According to ML-r²SCAN with HSE06 band edges, O on As's site in Zn2AsN3 (Cmc21) (remark: further charges may be stable) has a (+/0) thermodynamic transition level above the valence band edge of 1.6 eV.

At the ML-r²SCAN with HSE06 band edges level, a F vacancy defect in monoclinic Sn$_6$GeF$_{16}$ (C2/c, no. 15) (remark: further charges may be stable) shows a (+/0) thermodynamic transition level above the valence band edge of 3.0 eV.

According to ML-HSE06 hybrid DFT, Se replacing P in hexagonal ordered Sr$_{0.5}$Ca$_{0.5}$P (P$\bar{6}$2m, no. 189) (remark: further charges may be stable) has a (+/0) thermodynamic transition level above the valence band edge of 0.2 eV.

At the ML-HSE06 hybrid DFT level, Zn on Mg's site in Mg4Se3S (Pmn21) (remark: further charges may be stable) shows a (+/0) thermodynamic transition level above the valence band edge of 0.1 eV.